Properties predicted by machine learning:

amorphous Y50Ta37Si13 oxide
functional: ML-HSE06
remark: a learned potential made the glass
predicted gap with tail states: 5.05 eV

Si(111) covered by ErS
functional: ML-r2SCAN with HSE06 band edges
remark: this method failed a lab check; 4f levels left out
electron barrier height: 0.54 eV

Ti2PdZn3(112) surface (#65)
functional: ML-RPBE
energy of oxygen adsorption with the revised Perdew–Burke–Ernzerhof (RPBE) functional: -2.16 eV

ZnGaFeS4 (#82)
functional: ML-HSE06
optical permittivity ε_opt: 5.89

Cu(100)/monolayer phosphorene junction
functional: ML-r2SCAN+rVV10
unrelaxed W_sep: 1.61 J/m²

MgMn2As2 (P-3m1)
functional: ML-r2SCAN, quasi-harmonic to first order
mean linear thermal expansion coefficient at 300 K from r2SCAN: 15.0 ppm/K

Ca2TeSe3O14 (#173)
functional: ML-r2SCAN
ΔE_f: -1.34 eV/atom

Cu(BrO3)2 (P321)
functional: ML-r2SCAN+rVV10
ΔE_f: -0.02 eV/atom

fcc gold, dilute Pd solute
functional: ML-r2SCAN
impurity solution energy relative to its pure element: -0.25 eV

iridium (#225), dilute Mg solute
functional: ML-r2SCAN
impurity solution energy relative to its pure element: -0.77 eV

cubic magnesium phosphide
functional: ML-HSE06
predicted band-gap energy: 2.29 eV

BaWO4 (I41/a)
functional: ML-HSE06 with spin-orbit coupling where it matters, over all directions
m_e*: 2.17 m₀

Ba2GdLu2TaO10(041) surface (#65), from the bulk band edges
functional: ML-HSE06
ionization potential: 5.82 eV

melt-quenched amorphous Ta2O5–HfO2 (40.8 mol% Ta2O5, 59.2 mol% HfO2)
functional: ML-r2SCAN
remark: a learned potential made the glass
total dielectric constant (electronic + ionic): 18.3

melt-quenched amorphous Al2O3–La2O3–Y2O3–HfO2 (42.2 mol% Al2O3, 22.9 mol% La2O3, 18.3 mol% Y2O3, 16.5 mol% HfO2)
functional: ML-r2SCAN+rVV10
remark: a learned potential made the glass
mass density (ρ): 5.15 g/cm3

amorphous SiO2/HfO2 stack with an oxide layer whose cations are 75% holmium and 25% zirconium
functional: ML-r2SCAN
remark: a learned potential made the glass; this method failed a lab check; the HfO2 is largely crystalline
ΔV_T: -0.278 V